Predictions of a model fitted to DFT for known or invented materials:

Calculations on the MgPd3B (11-20) surface (space group R3m) with ML-RPBE yield an adsorption energy of O by RPBE of -0.4 eV.
With ML-r2SCAN+rVV10, we obtain for melt-quenched amorphous Ta–Zr–Hf–O (16 at.% Ta, 11.3 at.% Zr, 3.4 at.% Hf and 69.3 at.% O) (remark: a learned potential made the glass) a density of 7.2 g/cm³.